Surrogate-model predictions

Crystal & Theory & Remark & Result \\
\hline
trigonal CaCd$_{2}$P$_{2}$(0001) with a cubic ZnS(111)A overlayer & ML-estimated r2SCAN+rVV10 & - & interface separation energy 0.51 J/m2 \\
rhombohedral CuRhO$_{2}$(10$\bar{1}$4) with a cubic ScNiBi(110) overlayer & ML-estimated r2SCAN+rVV10 & - & interface separation energy 2.76 J/m2 \\
Pm-3m Pd3Sn(111) on R-3c InF3(01-12) & ML-estimated r2SCAN+rVV10 & this method failed a lab check: work of separation & interface separation energy 0.71 J/m2 \\
Pnma Cr3C(001) on I4/mmm Ba2SnO4(001) & ML-estimated r2SCAN+rVV10 & this method failed a lab check: work of separation & interface separation energy 1.62 J/m2 \\
cubic BN(100) with a hexagonal Dy(10$\bar{1}$0) overlayer & ML-estimated r2SCAN+rVV10 & this method failed a lab check: work of separation & interface separation energy 4.06 J/m2 \\
R3m NiS(11-20) on I4/mmm Pa(101) & ML-estimated r2SCAN+rVV10 & - & interface separation energy 4.16 J/m2 \\
cubic GaSb(110) with a hexagonal NbAu$_{2}$(10$\bar{1}$0) overlayer & ML-estimated r2SCAN+rVV10 & this method failed a lab check: work of separation & interface separation energy 2.31 J/m2 \\
cubic Ag(111) with a cubic YIr$_{2}$(110) overlayer & ML-estimated r2SCAN+rVV10 & - & interface separation energy 2.61 J/m2 \\
orthorhombic ZnSiN$_{2}$(100) with a hexagonal Ti$_{2}$GaN(0001) overlayer & ML-estimated r2SCAN+rVV10 & this method failed a lab check: work of separation & interface separation energy 4.08 J/m2 \\
hexagonal Tc(10$\bar{1}$1) with a tetragonal In(101) overlayer & ML-estimated r2SCAN+rVV10 & - & interface separation energy 2.97 J/m2 \\
hexagonal BN(0001) with a tetragonal CaO$_{2}$(001) overlayer & ML-estimated r2SCAN+rVV10 & - & interface separation energy 0.36 J/m2 \\
cubic HoTe(100) with a tetragonal SrGa$_{4}$(103) overlayer & ML-estimated r2SCAN+rVV10 & - & interface separation energy 1.17 J/m2 \\
hexagonal GaN(11$\bar{2}$0) with a cubic La(100) overlayer & ML-estimated r2SCAN+rVV10 & this method failed a lab check: work of separation & interface separation energy 2.92 J/m2 \\
orthorhombic TcP$_{3}$(100) with a cubic MgS(100) overlayer & ML-estimated r2SCAN+rVV10 & - & interface separation energy 0.45 J/m2 \\
Pm-3m VRh3(100) on P3221 SiO2(10-10) & ML-estimated r2SCAN+rVV10 & this method failed a lab check: work of separation & interface separation energy 3.02 J/m2 \\
cubic PtAl(111) with an orthorhombic ZrGe(001) overlayer & ML-estimated r2SCAN+rVV10 & - & interface separation energy 3.34 J/m2 \\
cubic MgS(100) with a cubic NaBr(100) overlayer & ML-estimated r2SCAN+rVV10 & - & interface separation energy 0.23 J/m2 \\
cubic NdZn(110) with a tetragonal Ti$_{5}$Te$_{4}$(100) overlayer & ML-estimated r2SCAN+rVV10 & - & interface separation energy 1.15 J/m2 \\
cubic LaRh$_{2}$(110) with a tetragonal CoPt(001) overlayer & ML-estimated r2SCAN+rVV10 & - & interface separation energy 3.95 J/m2 \\
trigonal Ge$_{2}$Sb$_{2}$Te$_{5}$(0001) with a rhombohedral MgTiO$_{3}$(0001) overlayer & ML-estimated r2SCAN+rVV10 & - & interface separation energy 0.4 J/m2 \\
tetragonal NdOCl(001) with a trigonal BaMg$_{2}$Bi$_{2}$(0001) overlayer & ML-estimated r2SCAN+rVV10 & - & interface separation energy 0.35 J/m2 \\
cubic NaH(100) with a monoclinic Ta$_{2}$Te$_{3}$(20$\bar{1}$) overlayer & ML-estimated r2SCAN+rVV10 & this method failed a lab check: work of separation & interface separation energy 0.27 J/m2 \\
orthorhombic YScO$_{3}$(100) with a cubic HoMg(100) overlayer & ML-estimated r2SCAN+rVV10 & this method failed a lab check: work of separation & interface separation energy 1.88 J/m2 \\
orthorhombic SrNbO$_{3}$(010) with a cubic LaSe(100) overlayer & ML-estimated r2SCAN+rVV10 & - & interface separation energy 1.33 J/m2 \\
monoclinic LaVO$_{4}$(010) with a tetragonal CdGeAs$_{2}$(110) overlayer & ML-estimated r2SCAN+rVV10 & - & interface separation energy 0.66 J/m2 \\
F-43m AlSb(110) on I-42d AgInS2(101) & ML-estimated r2SCAN+rVV10 & - & interface separation energy 0.85 J/m2 \\
rhombohedral Fe$_{2}$O$_{3}$(10$\bar{1}$1) with a monoclinic HfZrO$_{4}$(001) [ferroelectric hafnia (100)] overlayer & ML-estimated r2SCAN+rVV10 & - & interface separation energy 1.89 J/m2 \\
Be(0001) on top of B-terminated TiB$_{2}$(0001) (aluminium diboride structure) & ML-estimated r2SCAN+rVV10 & this method has passed no lab check, and failed one on pairs that react & work of interfacial separation per unit area 3.98 J/m2 \\
orthorhombic ZrSi(001) with a tetragonal W$_{5}$Si$_{3}$(101) overlayer & ML-estimated r2SCAN+rVV10 & - & interface separation energy 4.36 J/m2 \\
orthorhombic Ba$_{3}$P$_{4}$(100) with a cubic Ge(110) overlayer & ML-estimated r2SCAN+rVV10 & - & interface separation energy 1.25 J/m2 \\
hexagonal Ti$_{2}$GaN(10$\bar{1}$0) with a TaN(10$\bar{1}$1) [P$\bar{6}$m2] overlayer & ML-estimated r2SCAN+rVV10 & - & interface separation energy 2.28 J/m2 \\
cubic LiBr(110) with a cubic Pt(110) overlayer & ML-estimated r2SCAN+rVV10 & this method failed a lab check: work of separation & interface separation energy 0.94 J/m2 \\